Every entry in this file is a machine-learned estimate of what the listed functional would return, not a calculated or measured result. Some random noise has been added.

Our ML-estimated HSE estimate of the Eb (isolated defects minus complex) for neutral defects for a Bi–Cl defect pair (Bi_{Te}–Cl_{i}) in zinc-blende cadmium telluride (F-43m) is about 1.36 eV.
The ML-estimated r2SCAN+rVV10 number for the relaxed interfacial work of separation of Ag (001) on Mo2C (111) with 0.82 ML of O where the two meet (remark: this method has passed no lab check, and failed one on pairs that react) is about 0.82 J m-2.
For a system consisting of the S_Si substitutional defect in the interfacial region of V3Ge (relaxed from COD 1538974)/Si (110) (remark: an idealized interface), the ML-estimated r²SCAN segregation energy (negative when the best interface site is more stable than a site inside the semiconductor) is -2.4 eV.
In ML-estimated HSE, the binding energy (positive if they attract) (between neutral defects) associated with As on Ti's site next to Ba on Ti's site in rutile TiO2 (P42/mnm) is about 3.13 eV.
For the interfacial dopant segregation energy for a single Ga atom replacing Si at the interface that SiGe (110) forms with Yb (remark: an idealized interface), the ML-estimated r²SCAN value is -1.2 eV.
Here the Eb (neutral defects, energy released on pairing) for the Zr–In complex (Zr_i–In_Si) in zinc-blende SiGe (alloy in an ordered configuration) is given by ML-estimated HSE as 1.4 eV.
For a system consisting of an interstitial Cu atom sitting between the a-Y0.8Sr0.2O1.4 film and the Si (100) surface (remark: an idealized interface; a learned potential made the glass), the ML-estimated r²SCAN bulk-to-interface segregation energy is about -0.07 eV.
